We used a machine-learned model to estimate what the named method would give for every value below; these are not calculations or measurements. Some random noise has been added.

Our ML-predicted HSE06 estimate of the total binding energy (neutral cluster relative to all its separate neutral parts, positive if bound) for a dopant-vacancy complex of composition P2As2V in diamond-cubic Ge (Fd-3m) is 5.95 eV.
We consider a Ba(Ge)-Ca(Si) pair in zincblende SiGe (atomically ordered alloy), for which the ML-predicted HSE06 binding energy (positive if they attract) (between neutral defects) is about 2.5 eV.
The ML-predicted HSE06 result for the binding energy (positive if they attract) (between neutral defects) of Na on Ge's site next to interstitial Zr in zinc-blende SiGe (F-43m, an ordered alloy) is about 2.9 eV.
Q: What is the ML-predicted HSE06 E_bind for neutral pair from neutral constituents (positive = bound) for In on Ge's site next to interstitial Cr in zinc-blende SiGe (F-43m, an ordered alloy)? A: 1.6 eV.
Q: What is the ML-predicted HSE06 association energy (energy released on pairing) for neutral pair from neutral constituents for a silicon–nickel defect pair (Si_Ge–Niᵢ) in diamond-cubic germanium (No. 227)? A: 0.2 eV.
Within ML-predicted HSE06, the pair binding energy for neutral pair from neutral constituents (isolated defects minus complex) for the In-Li pair (In_Si–Li_Si) in zinc-blende SiGe (ordered alloy) comes to about 0.77 eV.
Note on the (Ni_{Ge}–C_{i}) defect complex in diamond-cubic Ge: pairing energy (positive if bound) for neutral defects with ML-predicted HSE06 is about 1.9 eV.
Checked the ML-predicted HSE06 cumulative binding energy for a vacancy decorated with two As and one P on adjacent substitutional sites in diamond cubic elemental silicon (remark: all defects neutral) and got 5.09 eV.
With ML-predicted HSE06, the binding energy (positive if they attract) (between neutral defects) for Ag on Ge's site next to interstitial Ni in zinc-blende SiGe (F-43m, an ordered alloy) is 1.6 eV.
Question: For the cobalt–aluminum complex (Co_Si–Al_Si) in diamond cubic Si, what is the Eb for neutral defects (> 0 is attractive) in ML-predicted HSE06? Answer: 0.62 eV.
Modelling a Li interstitial defect neighboring a Cr interstitial defect (Liᵢ–Crᵢ) in diamond-cubic Ge with ML-predicted HSE06, one finds that the complex binding energy (neutral defects, energy released on pairing) is 1.07 eV.
Within the ML-predicted HSE06 approximation, the interstitial trapping energy (energy before capture minus energy after, neutral charge states throughout) for a cluster of one Be substituted next to a vacancy in Si-I after capturing Zr at an interstitial site takes the value 3.7 eV.
